ML-r²SCAN gives SrZnS2 (#31) a mean electron mass of 0.32 m_e.